- Cs2Hf7O15 (C2/m): ML-r²SCAN (remark: without LO-TO splitting) top zone-centre optical mode 849 cm⁻¹
- Ni3O4Zn (R3m): ML-r2SCAN+U (remark: without LO-TO splitting) top zone-centre optical mode 594 cm⁻¹